* YNaS₂ in R3m: ML-r2SCAN+rVV10 average volume per atom 22.7 Å³/atom